Estimates for ideal, clean interfaces

With estimated r2SCAN+rVV10, we obtain for R-3m Sb(0001) on I4/mmm Bi2O2Se(101) (remark: this method failed a lab check: work of separation) an interface separation energy of 0.33 J m⁻².
Calculations on Pbcn W2C(010) on Pm-3m MgAu(100) with estimated r2SCAN+rVV10 yield an interface separation energy of 3.13 J m⁻².
Calculations on Re(0001)/NiSi(210) with estimated r2SCAN+rVV10 (remark: this method has passed no lab check, and failed one on pairs that react) yield a work of interfacial separation per unit area of 3.91 J m⁻².
Calculations on a simple cubic Po(100)/orthorhombic P(010) junction with estimated r2SCAN+rVV10 (remark: this method failed a lab check: work of separation) yield an interface separation energy of 0.4 J m⁻².
Calculations on a tetragonal NbPd₃(101)/trigonal IrGe₄(101̄0) junction with estimated r2SCAN+rVV10 yield an interface separation energy of 3.69 J m⁻².
Calculations on Zn(0001)/SnO₂(100) with estimated r2SCAN+rVV10 (remark: this method failed a lab check: a work of adhesion's change between two substrates) yield a work of interfacial separation per unit area of 0.85 J m⁻².
With estimated r2SCAN+rVV10, we obtain for a L12 NbRh₃(100)/hexagonal PtSb(101̄0) junction an interface separation energy of 2.91 J m⁻².
Calculations on a trigonal Mg₄Ta₂O₉(0001)/hexagonal Li₃As(101̄0) junction with estimated r2SCAN+rVV10 yield an interface separation energy of 1.11 J m⁻².